Crystal	Space group	System	Functional	Remark	Result
Be4Se3Te	#215	beryllium vacancy migration, ion charge: 2, path: the easiest	ML-HSE06 on a learned potential's paths	-	migration barrier 1.46 eV
Ba2AuInO4	P4/mmm	-	ML-HSE06	-	electronic permittivity 4.19
amorphous Ni73Bi18Ta9 oxide	-	-	ML-r²SCAN+rVV10	a learned potential made the glass	density 7.16 g/cm³
Sr3TiGe2O9	#164	-	ML-r2SCAN	-	energy of formation -2.82 eV per atom
amorphous germanium-silicon-arsenic-tellurium-sulfur (14 at.% Ge, 25 at.% Si, 12 at.% As, 27 at.% Te and 22 at.% S)	-	-	ML-r²SCAN+D3	a learned potential made the glass	formation energy -0.11 eV/atom
Al2FeGe2S8	#8	antisite sulfur on the germanium sublattice (S_Ge), in the growth limit that most favours this defect	ML-r²SCAN+rVV10 with HSE06 band edges	further charges may be stable	formation energy with Fermi level in mid gap 1.99 eV
AlAsSb (43.75% Sb)/GaAsSb (50% Sb), strained to GaAs0.8125P0.1875 (001)	-	-	ML-HSE06 + spin-orbit coupling	this method failed a lab check	hole barrier from the first layer into the second -0.52 eV
Sm2USe5	#62	T = 300 K	ML-r2SCAN	-	isotopically pure lattice thermal conductivity 1.64 W/(m K)
Re3B on SiGe(110)	-	-	ML-r²SCAN with HSE06 band edges	this method failed a lab check	electron barrier 0.62 eV
Li2Ac4Ti2Mn2RuO17	#6	-	ML-r²SCAN+U	-	shear modulus 84 GPa
Se in Rh at 550 K	-	-	ML-r2SCAN	-	free energy of segregation to grain boundaries -1.12 eV
cubic Co3O4	-	-	ML-r²SCAN+U	without LO-TO splitting	top optical phonon 705 cm⁻¹
a-Nd0.7B0.3O1.5 gate dielectric on InAs	-	-	ML-r²SCAN with hybrid band edges	a learned potential made the glass; this method failed a lab check; 4f levels left out	electron barrier 3.58 eV
KCu4Au4(120)	#65	-	ML-r²SCAN+rVV10	-	work function 3.83 eV
Hg8Mg3CuTe12(100)	#1	-	ML-r²SCAN+rVV10	-	surface energy 0.34 J/m²
NaCuGa2Te4	I-42m	-	ML-r2SCAN	-	electronic permittivity by r2SCAN 9.8